# A fitted model's guesses for known or invented materials

Within ML-r2SCAN, the (0001) surface of Dy3Rh4Al13 [P-6c2] is found to have a surface energy σ of 1.61 J/m2. Within ML-r2SCAN, cubic MoN9 (111) [Pm-3m] is found to have a surface energy σ of 0.05 J/m2.